## Hf9C2N4 in P-3c1, trigonal, (10-12)-oriented surface
ML-DFT-PBEsol results
surface energy γ: 2.46 J/m2

## Cu2MnPtO4 in P2/m, monoclinic, (31-1)-oriented surface
ML-r2SCAN+U results
surface energy γ: 1.01 J/m2

## Zn2Si2Sb3P in C2, monoclinic, (30-1)-oriented surface
ML-DFT-r2SCAN results
surface energy γ: 0.67 J/m2

## SrMgBe2H8 in P-3, (0001) surface
ML-r2SCAN+rVV10 results
surface energy γ: 0.39 J/m2

## Sr2Fe3Ag2WO9 in P1, triclinic, (111)-oriented surface
ML-DFT-r2SCAN results
surface energy γ: 0.78 J/m2

## cesium magnesium iodide (CsMgI3) in Pnma, orthorhombic, (102)-oriented surface
ML-DFT-r2SCAN results
surface energy γ: 0.13 J/m2

## Ti6Hf5Au in P-3m1, trigonal, (11-20)-oriented surface
ML-DFT-r2SCAN results
surface energy γ: 1.88 J/m2

## sillenite Bi12ZrO20, (110)-oriented surface
ML-DFT-r2SCAN results
surface energy γ: 0.52 J/m2